According to ML-DFT (r2SCAN), Sn$_{2}$GaPt$_{4}$Sb (P2/m, #10) has a binding energy per atom relative to free atoms (SOC included) of 4.50 eV/atom.
According to ML-DFT (r2SCAN), Ra2AcTaO6 (C2/m) has a binding energy per atom relative to free atoms (SOC included) of 6.35 eV/atom.
At the ML-DFT (r2SCAN) level, ZrGeBiPd3Au4 (Cmm2) shows a binding energy per atom relative to free atoms (SOC included) of 4.10 eV/atom.
According to ML-r2SCAN+rVV10, AuLa$_{6}$Te$_{5}$ (R3m, #160) has a binding energy per atom relative to free atoms (SOC included) of 5.04 eV/atom.
At the ML-DFT (r2SCAN) level, olivine Mn$_{2}$GeS$_{4}$ shows a binding energy per atom relative to free atoms (SOC included) of 3.96 eV/atom.
At the ML-r2SCAN+rVV10 level, ZnCu$_{2}$Ba$_{6}$ (Fmmm, #69) shows a binding energy per atom relative to free atoms (SOC included) of 2.69 eV/atom.
According to ML-DFT (r2SCAN), Au$_{3}$Ir$_{2}$Dy$_{3}$ (P-62m, #189) has a binding energy per atom relative to free atoms (SOC included) of 5.36 eV/atom.
At the ML-DFT (r2SCAN) level, Rh$_{4}$In$_{13}$Sc$_{4}$La$_{4}$ (C2/m, #12) shows a binding energy per atom relative to free atoms (SOC included) of 3.98 eV/atom.